# Values estimated by a neural network for possibly hypothetical materials (not calculations)

1. amorphous Zr0.7Ge0.3O2 on InAs: ML-r2SCAN with hybrid band edges (remark: a learned potential made the glass; this method failed a lab check) ΔE_c (barrier for electrons) 3.0 eV
2. Sr0.5Pb0.5Zr0.75Hf0.25O3/Sr0.5Ca0.5SnO3 on GdScO3(001): an ML model of a dielectric-dependent hybrid + SOC (remark: this method failed a lab check) valence band offset (first layer relative to the second layer) 1.6 eV
3. film of orthorhombic GeS(001) on rhombohedral AgScO2(10-14), fit 2: ML-r2SCAN+rVV10 with HSE06 band edges valence band offset (film relative to the substrate) 1.4 eV
4. Ba4Cl6O (space group P2_13): ML-r2SCAN and r2SCAN+rVV10 ε_s 8
5. glassy Te-Si-Sb (26 at.% Si and 9 at.% Sb, balance Te): ML-r2SCAN with HSE06's shift (remark: a learned potential made the glass; this method failed a lab check) estimated Tauc bandgap E_g 1.1 eV
6. NaSr2GaNiH10 (space group Pna21): ML-HSE06 estimated band gap 3.0 eV
7. Ni(100)/single-layer MoTe2: ML-r2SCAN+rVV10 work per unit area to rigidly separate the interface 1.5 J/m2
8. amorphous La0.6Sr0.4O1.3 on 4H-SiC: ML-r2SCAN with hybrid band edges (remark: a learned potential made the glass; this method failed a lab check) ΔE_c (barrier for electrons) -0.3 eV
9. Rb2CO2(NH2)2 (space group Cmc21): ML-r2SCAN average electron effective mass 0.5 m_0
10. glassy silicon yttrium magnesium titanium oxide (Y/(Si+Y+Mg+Ti) = 0.28, Mg/(Si+Y+Mg+Ti) = 0.13, Ti/(Si+Y+Mg+Ti) = 0.08): ML-r2SCAN (remark: a learned potential made the glass) ΔE_f -3.2 eV/atom
11. SmCuIn3 (space group I4mm), (103) surface: ML-r2SCAN surface energy per unit area 0.9 J/m2
12. Pnma HfSi(001) on Pnma Ca3AsN(100): ML-r2SCAN+rVV10 with HSE06 band edges (remark: this method failed a lab check) barrier height Φ_Bn 0.9 eV
13. Ba4BrSbSe2 (space group P2_1/m): ML-r2SCAN+rVV10 average electron effective mass 0.4 m_0
14. amorphous Mg0.7Ta0.3O1.45 on Si3Ge: ML-r2SCAN with hybrid band edges (remark: a learned potential made the glass; this method failed a lab check) ΔE_c (barrier for electrons) 1.8 eV
15. IrSiTaTm (space group F-43m): ML-r2SCAN, quasi-harmonic to first order direction-averaged linear expansion coefficient α_L(300 K) computed with the r2SCAN functional 9 ppm/K
16. BiGaO3/NaSbO3 on Ba0.5Ca0.5TiO3(001): an ML model of a dielectric-dependent hybrid + SOC (remark: this method failed a lab check) conduction band offset (second layer relative to the first layer) -1.6 eV